Rough figures, taken from calculations and perturbed at random

1. HfO2 in Pca21, Si on the Hf sublattice next to Mg occupying one Hf site: approximate HSE06 (remark: some electrons of Mg_Hf–Si_Hf(-4) may be the host's own; Mg_Hf–Si_Hf(-4) may not be converged) transition level above valence band (-3/-4) 5.52 eV